Estimates, from a fitted model

# ML-estimated polycrystalline shear modulus [GPa]; ML-estimated incompressibility [GPa]; ML-estimated Debye temperature [K]; ML-estimated thermal conductivity [W/(m K)]
Cr2GaB2 140 192 700 17.0
TiHfC 78 160 380 25.0
MnHf₆SiN₄ 130 224 390 10.6
monoclinic AlGe₂Hg₃O₇ (C2/c) 31 82 270 1.90
InHgAgSe₃ 14 45.9 150 0.52
Sn₂Eu₃Na₂Te₈ 11 23.7 140 0.72
cubic Co₄BaSb₁₀Si₂ (Im3̄) 56 95 300 2.11
Y2Ni3F12 40 78 420 2.80